Machine-learning estimates, not calculations

At the ML-r2SCAN+rVV10 level, Sc2C(0001) on top of Ag2F(01-11) shows a work of separation of 3.99 J/m2.
At the ML-r2SCAN+rVV10 level, P63/mcm Hf5Al3N(10-10) on Pm-3m FeCo(110) shows a work of separation of 4.33 J/m2.
At the ML-r2SCAN+rVV10 level, Ir2Si(010) on top of Cu2HgGeS4(110) (remark: this method failed a lab check: work of separation) shows a work of separation of 1.8 J/m2.
At the ML-r2SCAN+rVV10 level, Ir(111) on top of LaZn5(0001) shows a work of separation of 4.34 J/m2.